A fitted model's guesses for known or invented materials (not simulated directly)

Q: What does ML-hybrid DFT (HSE06) give for $\mathrm{O_{i}}$ in Ba$_{6}$In$_{2}$O$_{8}$(O$_{2}$) in I4/m (remark: further charges may be stable)?
A: The transition level above valence band (+1/0) is 0.65 eV.

Q: What does ML-hybrid DFT (HSE06) give for $\mathrm{Cl_{O}}$ in niobium pentoxide in C2/c (remark: further charges may be stable)?
A: The transition level above valence band (+1/0) is 3.60 eV.

Q: What does ML-hybrid DFT (HSE06) give for $\mathrm{Te_{Sb}}$ in SbAsO$_{3}$ in P2$_{1}$/c (remark: further charges may be stable)?
A: The transition level above valence band (+1/0) is 2.92 eV.

Task: estimate the ML-r2SCAN with HSE06 band edges result for $\mathrm{Pr_{Sr}}$ in Sr$_{3}$InRhO$_{6}$ in R-3c (remark: further charges may be stable; 4f levels left out).
Answer: transition level above valence band (+1/0) 2.73 eV

Task: estimate the ML-hybrid DFT (HSE06) result for $\mathrm{Va_{Gd}}$ in FrGd$_{2}$F$_{7}$ in Cmmm (remark: further charges may be stable).
Answer: transition level above valence band (+1/0) 1.31 eV

Task: estimate the ML-hybrid DFT (HSE06) result for Sr on Cu's site in Cu2WS4 in I-42m (remark: further charges may be stable).
Answer: transition level above valence band (+1/0) 1.82 eV

Task: estimate the ML-DD-RSH-CAM result for $\mathrm{Ag_{In}}$ in BiInSe$_{3}$ in R3m (remark: further charges may be stable).
Answer: transition level above valence band (+1/0) 0.03 eV

Task: estimate the ML-r2SCAN with HSE06 band edges result for $\mathrm{O_{i}}$ in LiSbO$_{2}$ in I-42d (remark: further charges may be stable).
Answer: transition level above valence band (+1/0) 0.69 eV

Task: estimate the ML-r2SCAN with HSE06 band edges result for interstitial H in ScPdSb in F-43m (remark: further charges may be stable).
Answer: transition level above valence band (+1/0) 0.10 eV

Q: What does ML-r2SCAN with HSE06 band edges give for $\mathrm{Pt_{Cu}}$ in Cu$_{2}$CdGeTe$_{2}$S$_{2}$ in C2 (remark: further charges may be stable)?
A: The transition level above valence band (+1/0) is 0.49 eV.

Task: estimate the ML-DD-RSH-CAM result for S vacancy in Gd2S3 in Fddd (remark: further charges may be stable).
Answer: transition level above valence band (+1/0) 2.84 eV

Task: estimate the ML-hybrid DFT (HSE06) result for $\mathrm{Va_{O}}$ in Y$_{3}$BrO$_{3}$F$_{2}$ in C2/m (remark: further charges may be stable).
Answer: transition level above valence band (+1/0) 4.23 eV

Task: estimate the ML-r2SCAN+rVV10 with HSE06 band edges result for $\mathrm{O_{As}}$ in ScAsS$_{3}$ in Pnma (remark: further charges may be stable).
Answer: transition level above valence band (+1/0) 0.41 eV

Task: estimate the ML-r2SCAN with HSE06 band edges result for $\mathrm{As_{Si}}$ in β-silicon triboride (remark: further charges may be stable).
Answer: transition level above valence band (+1/0) 1.87 eV

Task: estimate the ML-hybrid DFT (HSE06) result for interstitial Mg in MgO in P63mc (remark: further charges may be stable).
Answer: transition level above valence band (+1/0) 5.51 eV

Task: estimate the ML-DD-RSH-CAM result for interstitial Li in Li2O2 in P21/c (remark: further charges may be stable).
Answer: transition level above valence band (+1/0) 5.32 eV